Machine-learning estimates:

Cmmm Ta5B6(010) on P-6m2 InSe(0001) | ML-r2SCAN+rVV10 (remark: this method failed a lab check) | work of separation 1.00 J m⁻²
Ni12ThSb3 in P4/mmm | ML-r2SCAN | plasma energy ħω_p 2.73 eV
tetragonal Sc₂Al₄CdTe₂P₄Se₂ in I-4, #82, Se vacancy, in the growth that favours it most | ML-r2SCAN with HSE06 band edges (remark: further charges may be stable) | defect formation energy E^f for a mid-gap Fermi level 1.98 eV
tetragonal BaY₂CoO₅ in I4/mcm, #140 | ML-DD-r2SCANH | predicted band gap 4.13 eV
amorphous Ti37Mg34Ta16Ni13 oxide | ML-r2SCAN (remark: a learned potential made the glass) | ε(0) 19.2
amorphous 70.2SiO₂-23.4TiO₂-6.4La₂O₃ (mol%) | ML-HSE06 (remark: a learned potential made the glass) | predicted band gap including tail states 4.79 eV
Pb5SbS4 in R-3m | ML-r2SCAN+rVV10 | ΔHf -0.48 eV atom⁻¹
rhombohedral ordered GaAs₀.₅P₀.₅ in R3m, #160, Mo substituting for As | ML-r2SCAN with HSE06 band edges (remark: further charges may be stable) | (0/1-) CTL above the VBM 0.97 eV